# Estimates from a network trained on simulations for materials that may not exist

Er₂LiO₁₆Tl₂W₄ in P1 | ML-r2SCAN+U | bulk modulus K 94 GPa
HfSe2 in Ibam, N on Se's site | ML-DD-RSH-CAM (remark: further charges may be stable) | acceptor ionization energy (-/0) 0.09 eV
Ta–Ti–Si–O glass (24.3 at.% Ta, 4.1 at.% Ti, 0.88 at.% Si and 70.72 at.% O) | ML-r²SCAN (remark: a learned potential made the glass) | static k value 19.4
Cs₄S₂SeTe₃ (001) surface in P1, from the bulk band edges | ML-r2SCAN+rVV10 | valence band maximum below the vacuum level 3.77 eV
La–Al–Ge–O glass (18.2 at.% La, 13.9 at.% Al, 6.6 at.% Ge and 61.3 at.% O) | ML-r²SCAN (remark: a learned potential made the glass) | formation energy -3.23 eV atom⁻¹
Al₂Ba₆Bi₂₈Eu₃In₂₀ in Ima2 | ML-r2SCAN+rVV10 | shear elastic modulus 17.0 GPa
amorphous Si62N31B7 at 2.463 g/cm³ | ML-r2SCAN+rVV10 (remark: a learned potential made the glass) | formation energy -0.38 eV atom⁻¹
CoNH glass (atomic ratio Co:N:H = 31:22:47, density 2.407 g/cm³) | ML-r2SCAN+rVV10 (remark: a learned potential made the glass) | Young's modulus (Y) 177 GPa
FeZrB glass (atomic ratio Fe:Zr:B = 57:20:23) | ML-r²SCAN (remark: a learned potential made the glass; the modulus is about 15% above a fully relaxed glass's) | Young's modulus (Y) 147 GPa
Ca₈CuIr₂Ni₇O₂₄ in P-3m1 | ML-r2SCAN+U (remark: without LO-TO splitting) | ω_max(Γ) 703 1/cm
B₂S₆SnSr in R-3 | ML-HSE06 | predicted band-gap energy 1.97 eV
Co₂Cs in Fd-3m | ML-r²SCAN | shear elastic modulus 12.4 GPa
Ba₁₀Nb₁₂O₄₅Sr₅ in P-3m1 | ML-r²SCAN | bulk modulus K 122 GPa
Ti3Co4In in R-3m, (11-20) surface | ML-RPBE | RPBE-calculated hydrogen adsorption energy ΔE_H* -0.77 eV
Cd14SnSe16 in Cm | ML-r2SCAN+rVV10 | static k value 10.4
BaLi₂Te₂ in Pnma | ML-HSE06 | clamped-ion dielectric permittivity ε(∞) 5.48
GaO₆SbV (100) surface in P4₂nm, from the bulk band edges | ML-r2SCAN+U | valence band maximum below the vacuum level 7.57 eV
a-SiO₂/a-HfO₂ (oxide layer: 75% Ac + 25% Ga) | ML-r²SCAN (remark: a learned potential made the glass; this method failed a lab check; the HfO2 is largely crystalline) | threshold voltage shift -0.498 V
orthorhombic GeSe(100) on a hexagonal MoS₂(0001) substrate | ML-r2SCAN+rVV10 (remark: this method failed a lab check) | interface separation energy 0.34 J/m²
film of Nb₃Sb on AlN(0001) | ML-r²SCAN | areal energy density of the interface 2.34 J/m²
W₂B (ditungsten boride) in I4/mcm, (100) surface | an ML model of the study of adsorption in HSE06+D4 (starting from r2SCAN's structures) | oxygen adsorption energy E_ads at the HSE06-D4 level -2.07 eV
BaLa2O4 in Pnma, Zr on La's site | ML-r2SCAN with HSE06 band edges (remark: further charges may be stable) | (0/+) defect level above the top of the valence band 4.51 eV
body-centered tetragonal In(101) on a hexagonal Pd₂Ge(11-21) substrate | ML-r2SCAN+rVV10 (remark: this method failed a lab check) | interface separation energy 1.93 J/m²
Ta–Hf–Ba–O glass (21.5 at.% Ta, 6.2 at.% Hf, 3.1 at.% Ba and 69.2 at.% O) | ML-r²SCAN (remark: a learned potential made the glass) | static k value 17.9